Surrogate-model predictions for materials that may not exist.

When In<sub>2</sub>MgNd<sub>3</sub> (space group #166) is calculated with ML-r2SCAN meta-GGA, the unscreened plasma frequency ω<sub>p</sub> from the r²SCAN functional is 2.50 eV.

When Hf<sub>4</sub>PtSi<sub>5</sub> (space group #2) is calculated with ML-r2SCAN meta-GGA, the plasma frequency is 2.66 eV.

When AgBa<sub>8</sub>GaLa (space group #6) is calculated with ML-r2SCAN meta-GGA, the plasma frequency is 1.05 eV.

When Ca2ZrCo6 (space group P6/mmm) is calculated with ML-r2SCAN, from the Fermi surface, the average plasma frequency is 2.76 eV.

When Y4NiIn (space group P4/mmm) is calculated with ML-r2SCAN meta-GGA, the plasma frequency is 2.86 eV.

When Mg2AgB3 (space group P-3m1) is calculated with ML-r2SCAN meta-GGA, the unscreened plasma frequency ω<sub>p</sub> from the r²SCAN functional is 4.97 eV.

We ran ML-r2SCAN meta-GGA on Fe<sub>5</sub>PtZn<sub>2</sub> (space group #55) and found that its plasma frequency is 4.89 eV.

When Au<sub>3</sub>Ba<sub>2</sub>Ga<sub>4</sub>Pt (space group #115) is calculated with ML-r2SCAN meta-GGA, the plasma frequency is 4.32 eV.

When LaAl4Si3 (space group P-3m1) is calculated with ML-r2SCAN meta-GGA, the plasma frequency is 4.41 eV.

We ran ML-r2SCAN+rVV10 on Er<sub>2</sub>Sb<sub>2</sub>Sc (space group #127) and found that its plasma frequency is 2.22 eV.

When Ti4PbC3 (space group R-3m) is calculated with ML-r2SCAN, from the Fermi surface, the average plasma frequency is 3.74 eV.

When AgCu<sub>2</sub>Y<sub>5</sub> (space group #140) is calculated with ML-r2SCAN meta-GGA, the plasma frequency is 2.13 eV.